Surrogate-model predictions

* As(0001) on a RbLuO₂(0001) substrate: surrogate r2SCAN+rVV10 (remark: this method failed a lab check: work of separation) work of separation W_sep 0.34 J/m^2
* AlPO₄(10-10) on a TaON(100) substrate: surrogate r2SCAN+rVV10 work of separation W_sep 1.43 J/m^2
* hexagonal La(0001) on a Ca₂PI(0001) substrate: surrogate r2SCAN+rVV10 (remark: this method failed a lab check: work of separation) work of separation W_sep 0.54 J/m^2
* MoB(001) on a Cs₂P₃(001) substrate: surrogate r2SCAN+rVV10 (remark: this method failed a lab check: work of separation) work of separation W_sep 0.52 J/m^2
* YGe₃(010) on an AcH₂(110) substrate: surrogate r2SCAN+rVV10 work of separation W_sep 1.73 J/m^2
* Au(110) on a Nb₂B₃(010) substrate: surrogate r2SCAN+rVV10 work of separation W_sep 3.51 J/m^2
* NbGa₃(101) on a ZrC(100) substrate: surrogate r2SCAN+rVV10 work of separation W_sep 2.23 J/m^2
* Fm-3m ZrN(100) on Fm-3m PtSn2(111): surrogate r2SCAN+rVV10 work of separation W_sep 1.35 J/m^2
* Fm-3m Th(111) on Fm-3m PbS(100): surrogate r2SCAN+rVV10 (remark: this method failed a lab check: work of separation) work of separation W_sep 2.05 J/m^2
* ZnSe(110) on a RuGe(110) substrate: surrogate r2SCAN+rVV10 work of separation W_sep 0.93 J/m^2
* Nb(100) on a TiS₃(001) substrate: surrogate r2SCAN+rVV10 (remark: this method failed a lab check: work of separation) work of separation W_sep 3.75 J/m^2
* Pm-3m LiTl(111) on R-3m KPrS2(0001): surrogate r2SCAN+rVV10 (remark: this method failed a lab check: work of separation) work of separation W_sep 0.41 J/m^2
* PdCoO₂(0001) on a ScS(100) substrate: surrogate r2SCAN+rVV10 work of separation W_sep 4.5 J/m^2
* ZnF₂(100) on an AlGaAs₂(112) [zincblende (110)] substrate: surrogate r2SCAN+rVV10 work of separation W_sep 1.17 J/m^2
* Pm-3m HfRu(111) on Im-3m Ta(111): surrogate r2SCAN+rVV10 work of separation W_sep 6.81 J/m^2
* RuO₂(100) on a TbTe(100) substrate: surrogate r2SCAN+rVV10 work of separation W_sep 3.09 J/m^2